Machine-learning estimates, not calculations

- 4H-carborundum, H interstitial paired with Sn replacing Si: estimated DFT-HSE06 (remark: shallow levels aren't counted) (-/+) level relative to the valence band maximum 1.81 eV
- monoclinic hafnium dioxide, Hf vacancy defect paired with P replacing Hf: estimated DFT-HSE06 (remark: shallow levels aren't counted) (5-/3-) level relative to the valence band maximum 4.96 eV
- theta-Al2O3 (C2/m), C on O's site next to Mg on Al's site: ML-DFT-HSE06 (remark: shallow levels aren't counted) (+/2+) level relative to the valence band maximum 2.37 eV